Estimates for ideal, clean interfaces

BeSe(110) (F-43m) with a SiSe2(110) (Ibam) overlayer by estimated r²SCAN+rVV10 -> W_sep 0.2 J/m^2
YNi2(100) (Fd-3m) with a Pb(100) (Fm-3m) overlayer by estimated r²SCAN+rVV10 -> W_sep 2.2 J/m^2
Fm-3m YH2(110) on Cmc21 WP2(021) by estimated r²SCAN+rVV10 -> W_sep 2.1 J/m^2
Ca3SnO(100) (Pm-3m) with a LiC(101) (Immm) overlayer by estimated r²SCAN+rVV10 -> W_sep 0.9 J/m^2
LaCu2(10-11) (P6/mmm) with a Mo(110) (Im-3m) overlayer by estimated r²SCAN+rVV10 -> W_sep 3.1 J/m^2
R-3m MoB2(10-11) on F-43m AlSb(110) by estimated r²SCAN+rVV10 (remark: this method failed a lab check: work of separation) -> W_sep 2.1 J/m^2
SrZrO3(100) (Pm-3m) with a TiRu(110) (Pm-3m) overlayer by estimated r²SCAN+rVV10 (remark: this method failed a lab check: work of separation) -> W_sep 2.3 J/m^2
Pm-3m NdHg(110) on P63/mcm Hf5Si3(10-10) by estimated r²SCAN+rVV10 -> W_sep 2.8 J/m^2
Ti(0001) on a KTaO3(110) substrate by estimated r²SCAN+rVV10 (remark: this method failed a lab check: a work of adhesion's change between two substrates) -> W_sep 2.4 J/m^2
WC(10-10) (P-6m2) with a Pd3Sn(110) (Pm-3m) overlayer by estimated r²SCAN+rVV10 -> W_sep 3.6 J/m^2
WO3(001) (P4/nmm) with an Ag2O3(010) (Fdd2) overlayer by estimated r²SCAN+rVV10 -> W_sep 0.7 J/m^2
Pt(111) (Fm-3m) with a Ti3AlC(110) (Pm-3m) overlayer by estimated r²SCAN+rVV10 -> W_sep 6.2 J/m^2
InTaO4(010) (P2/c) with a Ti3B4(001) (Immm) overlayer by estimated r²SCAN+rVV10 (remark: this method failed a lab check: work of separation) -> W_sep 2.8 J/m^2
Zr(0001) on VC(001) (rock salt structure) by estimated r²SCAN+rVV10 (remark: this method has passed no lab check, and failed one on pairs that react) -> W_sep 4.1 J/m^2
CuZn(110) on a β-gallia-structured Al2O3(100) substrate by estimated r²SCAN+rVV10 (remark: this method failed a lab check: a work of adhesion's change between two substrates) -> W_sep 0.5 J/m^2
CaTe(100) (Fm-3m) with an AgYTe2(001) (P-421m) overlayer by estimated r²SCAN+rVV10 -> W_sep 0.3 J/m^2
CoAl(110) on a Si-terminated Mo3Si(110) substrate by estimated r²SCAN+rVV10 (remark: this method has passed no lab check, and failed one on pairs that react) -> W_sep 3.7 J/m^2
Im-3m V(111) on Fm-3m LiI(111) by estimated r²SCAN+rVV10 (remark: this method failed a lab check: work of separation) -> W_sep 1.1 J/m^2
GaS(0001) (P63/mmc) with a Na(110) (Im-3m) overlayer by estimated r²SCAN+rVV10 (remark: this method failed a lab check: work of separation) -> W_sep 0.5 J/m^2
NdPdBi(110) (F-43m) with a Nb(100) (Im-3m) overlayer by estimated r²SCAN+rVV10 (remark: this method failed a lab check: work of separation) -> W_sep 2.6 J/m^2
Ru(0001) (P63/mmc) with a Cr3C(010) (Pnma) overlayer by estimated r²SCAN+rVV10 -> W_sep 6.3 J/m^2
Al(001) on a LaOCl(001) substrate by estimated r²SCAN+rVV10 (remark: this method failed a lab check: a work of adhesion's change between two substrates) -> W_sep 0.3 J/m^2
InGaO3(0001) (P63/mmc) with a PbS(110) (Fm-3m) overlayer by estimated r²SCAN+rVV10 -> W_sep 0.6 J/m^2
Sc2Te3(001) (Fddd) with an YPt3(100) (Pm-3m) overlayer by estimated r²SCAN+rVV10 (remark: this method failed a lab check: work of separation) -> W_sep 1.9 J/m^2
P6/mmm MgB2(10-10) on I4/mmm MoSi2(101) by estimated r²SCAN+rVV10 -> W_sep 3.7 J/m^2
P6222 TaGe2(10-10) on Fm-3m YH2(111) by estimated r²SCAN+rVV10 -> W_sep 2 J/m^2
Pm-3m BaZrO3(100) on Pbam PbZrO3(001) by estimated r²SCAN+rVV10 -> W_sep 2.6 J/m^2
Dy(10-10) (P63/mmc) with a V3Sn(100) (Pm-3n) overlayer by estimated r²SCAN+rVV10 -> W_sep 2.9 J/m^2
HfSiS(001) (P4/nmm) with a CuAl2(211) (I4/mcm) overlayer by estimated r²SCAN+rVV10 -> W_sep 0.7 J/m^2
CrB4(100) (Pnnm) with a Cr3C2(100) (Pnma) overlayer by estimated r²SCAN+rVV10 -> W_sep 6.4 J/m^2
Pm-3n Nb3Pt(110) on I4/m Nb5Se4(110) by estimated r²SCAN+rVV10 -> W_sep 2.9 J/m^2
Sr3Sn2O7(100) (Cmcm) with a Li3PO4(101) (Pnma) overlayer by estimated r²SCAN+rVV10 -> W_sep 1 J/m^2